Machine-learning estimates, not calculations

[ML-predicted r2SCAN+rVV10] Pnma GaO2H(100) on Pnma Sr3GeO(100): work of separation per unit area = 0.94 J/m2
[ML-predicted r2SCAN+rVV10] P6/mmm AlB2(10-12) on Im-3m W(110): work of separation per unit area = 4.08 J/m2
[ML-predicted r2SCAN+rVV10] film of orthorhombic PtSi (101) on orthorhombic BaBr₂ (001) (remark: this method failed a lab check: work of separation): work of separation per unit area = 0.58 J/m2
[ML-predicted r2SCAN+rVV10] I-42m Cu2CdGeTe4(001) on I41/amd HfSiO4(110): work of separation per unit area = 0.33 J/m2
[ML-predicted r2SCAN+rVV10] film of rhombohedral AlF₃ (0001) on orthorhombic BaGeO₃ (001): work of separation per unit area = 0.49 J/m2
[ML-predicted r2SCAN+rVV10] film of hexagonal Pd₂Ge (112̄1) on MAX-phase V₂GaC (0001): work of separation per unit area = 4.3 J/m2
[ML-predicted r2SCAN+rVV10] Ni (001) coating on rhombohedral perovskite-type LaAlO₃ (101̄0) (remark: this method failed a lab check: a work of adhesion's change between two substrates): interface separation energy = 1.54 J/m2
[ML-predicted r2SCAN+rVV10] film of cubic Pd₁₃Te₃ (111) on C15 YPt₂ (111): work of separation per unit area = 4.06 J/m2
[ML-predicted r2SCAN+rVV10] Pt(001) on MoO2(−101) (tugarinovite structure) (remark: this method has passed no lab check, and failed one on pairs that react): interface separation energy = 1.68 J/m2
[ML-predicted r2SCAN+rVV10] film of monoclinic Y₂SiO₅ (201̄) on orthorhombic Ag₂GeO₃ (001): work of separation per unit area = 1.47 J/m2
[ML-predicted r2SCAN+rVV10] film of hexagonal Ho (0001) on hexagonal Zn (0001): work of separation per unit area = 2.34 J/m2
[ML-predicted r2SCAN+rVV10] CoAl(110) on PbF2(111) (fluorite structure) (remark: this method failed a lab check: a work of adhesion's change between two substrates): interface separation energy = 1.06 J/m2
[ML-predicted r2SCAN+rVV10] film of C40 TaGe₂ (0001) on cubic SrF₂ (111) (remark: this method failed a lab check: work of separation): work of separation per unit area = 0.81 J/m2
[ML-predicted r2SCAN+rVV10] film of rhombohedral ScAlCO (011̄2) on orthorhombic ZnGeN₂ (100): work of separation per unit area = 1.59 J/m2
[ML-predicted r2SCAN+rVV10] film of tetragonal CdSnAs₂ (101) on trigonal Te (101̄0): work of separation per unit area = 0.42 J/m2
[ML-predicted r2SCAN+rVV10] film of orthorhombic Ag₂O₃ (010) on cubic Li₂Se (110): work of separation per unit area = 2.13 J/m2